Surrogate-model predictions

Q: What does ML-estimated r2SCAN+rVV10 give for Os(10-11) [P6_3/mmc] grown on Mo3Te4(10-11) [R-3]?
A: The W_sep is 2.4 J/m².

Q: What does ML-estimated r2SCAN+rVV10 give for TaMoN(001) [P4/nmm] grown on YF3(010) [Pnma] (remark: this method failed a lab check: work of separation)?
A: The W_sep is 0.6 J/m².